Estimates, from a fitted model

For each compound: ML-estimated bandgap [eV]; ML-estimated volume per atom [Å³ per atom]; ML-estimated heat conductivity [W/(m K)]; ML-estimated coefficient of thermal expansion [10⁻⁶ K⁻¹]; ML-estimated Debye temperature [kelvin]
Gd3Cu9(OH)19Cl8 2.76, 11.6, 2.09, 13.1, 340
CsNb5O13 3.43, 14.6, 1.87, 7.6, 390
ZnCu2SnO4 1.65, 12.8, 4.70, 5.8, 370
GdDyV2O8 3.60, 13.6, 6.6, 4.7, 400
Lu(InTe2)3 0.85, 34, 0.70, 12.5, 160
Na2KAs 1.02, 26, 1.48, 34.1, 270
OsAs0.9In0.1S 1.11, 16.6, 7.8, 7.3, 380
CdSe0.96S0.04 1.74, 28, 4.75, 3.9, 180